orthorhombic MgHg2S3 (space group #36) by ML-HSE => optical permittivity ε_opt 5.75